Compound; Symmetry; System; Theory; Remark; Result
amorphous Bi20Ga8Se72; -; -; an ML model of a learned potential; -; density 4.96 g/cm³
Be₄Ta₆N₁₂S; No. 217; substitutional arsenic impurity at the sulfur site; ML-HSE06; further charges may be stable; transition level above valence band (+1/0) 0.60 eV